Surrogate-model predictions for possibly hypothetical materials

Sr2Hf3Ti3CoSn (P3m1)
functional: ML-r2SCAN
unscreened plasma energy of free electrons: 2.2 eV